Estimates for ideal, clean interfaces

ML-r²SCAN+rVV10 gives CaCd2Sb2(10-11) [P-3m1]/barium hexafluorogermanate (11-20) [R-3m] an interfacial work of separation of 0.39 J/m².
ML-r²SCAN+rVV10 gives technetium(10-10) [P63/mmc]/holmium monosulfide (100) [Fm-3m] an interfacial work of separation of 2.42 J/m².
ML-r²SCAN+rVV10 gives niobium triselenide (001) [P21/m]/Ca3VN3(100) [Cmcm] (remark: this method failed a lab check: work of separation) an interfacial work of separation of 1.13 J/m².
ML-r²SCAN+rVV10 predicts that I4/mcm Fe2B(101) on P63/mmc Co(0001) has an interfacial work of separation of 4.35 J/m².
ML-r²SCAN+rVV10 predicts that alumina(100) [C2/m]/beryllium telluride (100) [F-43m] has an interfacial work of separation of 0.88 J/m².
ML-r²SCAN+rVV10 predicts that P63/m Nb3Se4(11-20) on I4/m Nb21S8(100) has an interfacial work of separation of 2.08 J/m².
ML-r²SCAN+rVV10 predicts that molybdenum(110) in contact with strontium orthotitanate (001) (remark: this method failed a lab check: a work of adhesion's change between two substrates) has an interfacial work of separation of 1.32 J/m².
ML-r²SCAN+rVV10 predicts that P63/mmc Pm(0001) on Pnma IrSi(010) has an interfacial work of separation of 3.62 J/m².